These calculated values have been blurred a little, so none is exact

Hf0.5Zr0.5O2 in hafnia's polar orthorhombic form, with Hf and Zr in alternate (001) planes, Ti_Hf substitutional defect as a nearest neighbour of one Ga atom in place of a host Hf atom by approximate HSE06 -> energy lowering upon pairing, Ga_Hf(-1) + Ti_Hf(0) → Ga_Hf–Ti_Hf(-1) 0.58 eV
InGaZnO4 (space group P2/m), Al on Ga's site next to Zn on Ga's site, an ordered alloy by approximate HSE06 -> fixed-charge binding energy (q = -1) -0.28 eV
tetragonal SrTiO3, Al on the Ti site paired with a Sc atom occupying a Ti site by approximate HSE06 (remark: sensitive to the host's soft mode; the perfect host can distort, which the reference lacks; the host may rearrange around Al_Ti–Sc_Ti(0)) -> binding energy (positive if they attract) (between neutral defects) 0.84 eV
hexagonal La2O3, nitrogen atom occupying an oxygen site beside hafnium replacing a lanthanum atom by approximate HSE06 (remark: a level of Hf_La(0) may be missing) -> binding energy for all-neutral constituents 3.48 eV
4H-SiC, 1NN complex of P at a site normally held by C with As on the Si sublattice by approximate HSE06 (remark: As_Si–P_C(+2) can rearrange into a lower defect) -> binding energy evaluated at mid-gap -0.59 eV
β-Si3N4 (space group P63/m), one Mg atom in place of a host Si atom as a nearest neighbour of a single N vacancy by approximate HSE06 -> binding energy (positive if they attract) (Fermi level at the conduction band's bottom) -1.11 eV
zinc-blende GaP, nearest-neighbor pair of a vacant P site and a N atom occupying a P site by approximate HSE06 (remark: N_P–v_P(-3) can rearrange into a lower defect; N_P–v_P can rearrange into a lower defect; v_P(-3) can rearrange into a lower defect; v_P can rearrange into a lower defect; a lower state of v_P(-3) may be missing) -> binding energy (positive if they attract) (N_P(0) + v_P(-3) → N_P–v_P(-3)) 0.13 eV
quartz-type GeO2, nitrogen in place of one oxygen atom paired with a H_i interstitial by approximate HSE06 -> binding energy of the pair in charge state +2 -0.79 eV
beta-Ga2O3, N on the O sublattice with F occupying one O site as its nearest neighbour by approximate HSE06 -> fixed-charge binding energy (q = +2) -0.47 eV
low quartz (SiO2), interstitial O paired with interstitial O by approximate HSE06 -> binding energy for all-neutral constituents 2.08 eV
bixbyite In2O3 (space group Ia-3), nearest-neighbor pair of Mg substituting for In and Hf at an In site by approximate HSE06 -> binding energy with pair and constituents neutral 1.74 eV
anatase TiO2 (space group I41/amd), Y_Ti substitution next to a vacant O site by approximate HSE06 (remark: Y_Ti–v_O(+1) is lower with its parts further apart) -> binding energy for all-neutral constituents 2.78 eV
baddeleyite-type HfO2, Sn on Hf's site next to a vacancy of O by approximate HSE06 -> association energy for Sn_Hf(-1) + v_O(0) → Sn_Hf–v_O(-1) 1.88 eV
germanium, Al on the Ge site paired with a Li interstitial by approximate HSE06 -> binding energy for all-neutral constituents 1.31 eV
α-Al2O3, empty Al lattice site adjacent to one Si atom in place of a host Al atom by approximate HSE06 (remark: Si_Al–v_Al can rearrange into a lower defect; v_Al can rearrange into a lower defect) -> Fermi-level-dependent binding energy at mid-gap 1.14 eV
wurtzite GaN, one C atom in place of a host Ga atom next to the N_i defect by approximate HSE06 -> pair binding energy (C_Ga(+1) + N_i(-1) → C_Ga–N_i(0)) 3.74 eV
B4 ZnO, complex of Ga on the Zn sublattice and Sn substituting for Zn at nearest-neighbour separation by approximate HSE06 -> fixed-charge binding energy for Ga_Zn(+1) + Sn_Zn(+2) → Ga_Zn–Sn_Zn(+3) -1.26 eV
zinc-blende AlAs, vacancy of Al next to a vacancy of As by approximate HSE06 (remark: v_Al can rearrange into a lower defect) -> charge-neutral pair binding energy 2.67 eV
wurtzite AlN, first-neighbour pair formed by the Al vacancy and substitutional Ga on the Al site by approximate HSE06 (remark: Ga_Al–v_Al can rearrange into a lower defect; v_Al can rearrange into a lower defect) -> binding energy, neutral complex from neutral partners -0.52 eV
orthorhombic Si2N2O, nearest-neighbor pair of a vacant O site and F at an O site by approximate HSE06 -> binding energy (positive if they attract) (F_O(+1) + v_O(0) → F_O–v_O(+1)) 0.28 eV
diamond cubic Si (space group Fd-3m), nearest-neighbour configuration of the Si vacancy and Bi on the Si sublattice by approximate HSE06 -> binding energy for E_F pinned at mid-gap 2.24 eV
monoclinic ZrO2, complex of a Ge_Zr substitution and a La_Zr substitution by approximate HSE06 (remark: the host may rearrange around La_Zr(+2)) -> complex binding energy with E_F at the host's own trapped hole's level 0.51 eV
cuprite Cu2O, Na on Cu's site next to Na on Cu's site by approximate HSE06 -> binding energy (positive if they attract) (between neutral defects) 0.41 eV
rock-salt MgO, Sc substituting for Mg directly beside one Na atom in place of a host Mg atom by approximate HSE06 -> binding energy in the neutral charge state 6.45 eV
cubic diamond (C), single C vacancy directly beside O on the C sublattice by approximate HSE06 -> binding energy of the 0 complex 5.35 eV
rhombohedral LaAlO3, nearest-neighbor pair of a H_i interstitial and a vacancy on the Al site by approximate HSE06 -> binding energy (positive if they attract) (v_Al(-3) + H_i(+1) → v_Al–H_i(-2)) 1.83 eV
zircon (ZrSiO4), Al-on-Si substitution directly beside the N_O substitutional defect by approximate HSE06 -> binding energy (positive if they attract) (between neutral defects) 0.95 eV
zircon-type HfSiO4, B_Si-V_O pair by approximate HSE06 -> stabilization energy of the pair in B_Si(-1) + v_O(0) → B_Si–v_O(-1) -0.59 eV
h-BN (space group P63/mmc), single B atom replacing N and C on the N sublattice on neighbouring sites by approximate HSE06 (remark: B_N–C_N(+3) may not be converged; B_N(+1) may not be converged) -> fixed-charge binding energy (q = +3) 1.97 eV
zinc-blende SiGe, C_Si-P_Si complex, an ordered alloy by approximate HSE06 (remark: C_Si–P_Si(+1) can rearrange into a lower defect; C_Si(0) can rearrange into a lower defect; P_Si(+1) can rearrange into a lower defect) -> neutral complex dissociation energy -0.03 eV
rutile SnO2 (space group P42/mnm), nitrogen substituting for oxygen next to nitrogen in place of one oxygen atom by approximate HSE06 -> pair binding energy at total charge 0 -0.17 eV
zinc-blende GaAs, nearest-neighbour configuration of the V_Ga defect and an empty As lattice site by approximate HSE06 (remark: v_As can rearrange into a lower defect; v_Ga can rearrange into a lower defect) -> binding energy (positive if they attract) (v_As(+1) + v_Ga(-1) → v_As–v_Ga(0)) 2.75 eV